Q: What does ML-r2SCAN give for orthorhombic Cu14GaGe (Amm2, orthorhombic)?
A: The states at the Fermi level is 0.29 per eV per atom.

Q: What does ML-r2SCAN+rVV10 give for tetragonal As3Ca4KO (I4/mcm, tetragonal)?
A: The hole mass (in the ab plane) is 0.8 m_e.

Q: What does ML-r2SCAN give for trigonal AuRh2Y6 (P-3m1, trigonal)?
A: The mean interband ε2 from 800 to 2500 nm is 37.

Q: What does ML-r2SCAN shifted to the HSE06 gap give for orthorhombic Ag2CaCs2F26Hg9 (Fdd2, orthorhombic)?
A: The onset of direct absorption at 10 per μm is 3.7 eV.

Task: estimate the ML-r2SCAN+rVV10 result for Fm-3m Rb2Te(110) on Im-3m W(100), fit 3.
Answer: shortest distance across 2.9 Å

Task: estimate the ML-r2SCAN result for Ca2MgLa8 (P4/mmm).
Answer: elastic constant (C33) 37 GPa

Task: estimate the ML-r2SCAN with spin–orbit coupling result for trigonal Br6KLuSn (P-31c, trigonal).
Answer: r2SCAN gap with the coupling 3.6 eV

Task: estimate the ML-r2SCAN result for tetragonal AgOSY (P4/nmm, tetragonal).
Answer: hole polaron binding 87 meV

Q: What does ML-r2SCAN give for orthorhombic LaNi2Ru10 (Fmmm, orthorhombic)?
A: The width of hyperbolic range is 0.00 eV.

Task: estimate the ML-r2SCAN result for monoclinic AlGa3N4 (Cm, monoclinic).
Answer: vibrational free energy (298 K) 65 meV/atom

Q: What does ML-r2SCAN give for orthorhombic IrRhSrZn5 (Imm2, orthorhombic)?
A: The density is 8.1 g/cm³.

Q: What does ML-r2SCAN give for RaTi2Sb2 (I4/mmm)?
A: The reflectance (650 nm) is 36 %.

Task: estimate the ML-r2SCAN result for monoclinic AuCo2Ga (C2/m, monoclinic).
Answer: interband ε2 (3 eV) 12

Q: What does ML-r2SCAN give for tetragonal CoNiPt6 (P4/mmm, tetragonal)?
A: The interband ε2 (3 eV) is 13.

Q: What does ML-r2SCAN with HSE06 band edges give for the point defect H_O in rhombohedral BrCuO2Sr2 (R-3m, rhombohedral) (remark: further charges may be stable)?
A: The transition level below conduction band (+1/0) is 1.7 eV.

Q: What does ML-r2SCAN+rVV10 give for amorphous Al60Si31Hf9 oxide (remark: a learned potential made the glass)?
A: The mean coordination of the cations is 4.5.